Q: What does ML-r²SCAN+rVV10 and r²SCAN give for Li$_{2}$OsBr$_{6}$ in P$\bar{3}$1m?
A: The ΣI_IR is 1565 km/mol.

Task: estimate the ML-r²SCAN result for CaBrF in P4/nmm.
Answer: ΣI_IR 720 km/mol

Q: What does ML-r²SCAN+U and HSE06 give for Sc3TaO7 in C2221?
A: The ΣI_IR is 14280 km/mol.

Q: What does ML-r²SCAN give for CaBeF$_{4}$ in I4$_{1}$/amd?
A: The ΣI_IR is 2129 km/mol.

Q: What does ML-r²SCAN+U+rVV10 and HSE06 give for Rb$_{3}$MoF$_{8}$ in Cmc2$_{1}$?
A: The ΣI_IR is 2639 km/mol.

Task: estimate the ML-r²SCAN result for AsB$_{12}$C$_{2}$ in Imma.
Answer: ΣI_IR 3111 km/mol

Q: What does ML-r²SCAN+U and HSE06 give for Ba$_{3}$Fe$_{2}$O$_{6}$ in I4/mmm?
A: The ΣI_IR is 9178 km/mol.

Q: What does ML-r²SCAN+rVV10 and r²SCAN give for Ba8SrSb6 in R-3?
A: The ΣI_IR is 3034 km/mol.